# Learned estimates of DFT results for materials that may not exist

With ML-DFT-r2SCAN, we obtain for orthorhombic BeCO3 (beryllium carbonate) (No. 62) (300 K) a specific-heat-weighted anharmonic phonon linewidth in percent of frequency of 1.33.